At the ML-DFT-HSE06 level, Ni(InF₄)F in P3m1, No. 156 shows a high-frequency dielectric constant ε_∞ of 2.26.
According to ML-DFT-r2SCAN, Na₄Al₃Ge₃Nb₅O₂₅ in P1, No. 1 has a high-frequency dielectric constant ε_∞ of 3.90.